Machine-learning estimates, not calculations

At the estimated r2SCAN+rVV10 level, orthorhombic BiTi8O7(010)/α2-Ti3Al(0001) shows a work of separation of 2.76 J/m².
At the estimated r2SCAN+rVV10 level, hexagonal Zn(0001)/cubic Mo3Si(110) shows a work of separation of 3.95 J/m².
At the estimated r2SCAN+rVV10 level, Pbam Ru5Si3(100) on P63/mmc Ru(0001) shows a work of separation of 4.88 J/m².
According to estimated r2SCAN+rVV10, hexagonal MnAs(10-10)/cubic CdS(100) (remark: this method failed a lab check: work of separation) has a work of separation of 1.26 J/m².